Machine-learning estimates for known or invented materials (not calculations)

ML-r2SCAN+rVV10 with HSE06 band edges run on Be₂CuBS₄ (Pmn2₁), point defect V_S, in the growth environment that most promotes this defect (remark: further charges may be stable) finished: defect formation energy at mid-gap = 2.99 eV
ML-DFT (r2SCAN) run on strontium zirconium iridium nitride (Sr₃Zr₁₂IrN₁₄) (R3m) finished: predicted band gap = 0.00 eV
ML-r2SCAN+rVV10 run on Pmmn copper monotelluride (001) grown on P3̄m1 BaMg₂Bi₂(0001) (remark: this method failed a lab check) finished: ideal work of separation = 0.41 J/m^2
ML-DFT (r2SCAN) run on Hf2YN (P63/mmc) finished: modulus of rigidity = 68 GPa
ML-DFT (r2SCAN) run on Cs16CdHg7I8Br24 (Cm), (31-3) surface finished: specific surface energy = 0.09 J/m^2
ML-DFT (r2SCAN) run on SrH₄Pb₃I₂Br₂O₄ (P1̄) finished: modulus of rigidity = 8.4 GPa
ML-DFT (r2SCAN) run on gold zinc oxide (Au₂ZnO₄) (I4/mmm), (001) facet finished: specific surface energy = 0.63 J/m^2
ML-r2SCAN+rVV10 with HSE06 band edges run on P42/mnm Bi2MgO6(101) on F-43m GaN(110) finished: valence band step from GaN to Bi₂MgO₆ = -0.82 eV